Estimates, from a fitted model

# ML-estimated lattice parameter c [Å]; ML-estimated shear modulus μ [GPa]
Te0.02WSe1.764S0.196 [P6_3/mmc] is 18.40 38
Ta2.32Ti0.68AlC2 [P63/mmc] is 21.61 140
V9Co2S6 (vanadium cobalt sulfide) [P-62m] is 4.543 68
Nd2InNi2 intermetallic [P4/mbm] is 3.471 30
Sr0.6Ba0.4CuFe4O8 [P-31m] is 11.36 57
Mo0.38Ta0.62Se2 (molybdenum tantalum selenide) [R3m] is 21.31 28
TbAgSe2 (terbium silver selenide) [R-3m] is 8.62 24
TbGe6Pd6 [P6/mmm] is 7.00 46